Estimated by a model fitted to DFT

1. P213 CoSi(100) on P63/mmc Mg(10-10): ML-predicted r²SCAN+rVV10 work of separation W_sep 2.21 J/m²
2. monoclinic ScTaO₄(110) on an orthorhombic Na₂S₅(001) substrate: ML-predicted r²SCAN+rVV10 work of separation W_sep 0.61 J/m²
3. C2/c Al2Ge2O7(110) on Immm Na2PtO2(011): ML-predicted r²SCAN+rVV10 work of separation W_sep 1.69 J/m²
4. Pb(001)–YB-terminated YB₂(11−21) (aluminium diboride structure) interface: ML-predicted r²SCAN+rVV10 (remark: this method has passed no lab check, and failed one on pairs that react) work of separation W_sep 1.3 J/m²
5. Fe(110)–ZnF₂(100) (rutile structure) interface: ML-predicted r²SCAN+rVV10 (remark: this method has passed no lab check, and failed one on pairs that react) work of separation W_sep 1.31 J/m²
6. orthorhombic ZrSi(001) on a rhombohedral Ba₃V₂O₈(0001) substrate: ML-predicted r²SCAN+rVV10 (remark: this method failed a lab check: work of separation) work of separation W_sep 1.02 J/m²
7. P63/mmc Zr3Al3C5(0001) on P63/mmc ZrNi3(10-10): ML-predicted r²SCAN+rVV10 work of separation W_sep 3.43 J/m²
8. tetragonal TaAs(101) on a trigonal Zr₅Te₆(10-11) substrate: ML-predicted r²SCAN+rVV10 work of separation W_sep 1.49 J/m²
9. Pm-3m ErMg(110) on Pm-3m Ti3AlN(100): ML-predicted r²SCAN+rVV10 work of separation W_sep 2.44 J/m²
10. rhombohedral Ti₂O₃(01-12) on a cubic Ir₂P(110) substrate: ML-predicted r²SCAN+rVV10 work of separation W_sep 2.24 J/m²
11. I4/mcm Mo2B(101) on Fd-3m HfMo2(110): ML-predicted r²SCAN+rVV10 work of separation W_sep 6.05 J/m²
12. Rh(001) on Sn-ended Zr2SnC(0001) (211 MAX structure): ML-predicted r²SCAN+rVV10 (remark: this method has passed no lab check, and failed one on pairs that react) work of separation W_sep 4.05 J/m²